Estimates, from a fitted model

For each compound: ML-estimated longitudinal sound velocity v_L [km/s]; ML-estimated Knoop hardness [gigapascals]
ZnSiNi2Sb2, 4.70 6.1
Si0.91Ge0.09C, 11.7 28.8
Zn5CoEr, 4.54 4.38
PtDySb, 4.10 4.95
CaH4SeO6, 4.75 1.59
CaNiC1.4Si0.6O6, 7.0 5.7
Ca3.48Tb0.52Bi3, 3.38 1.71
Zr0.85Ti0.15CoSb, 5.5 7.9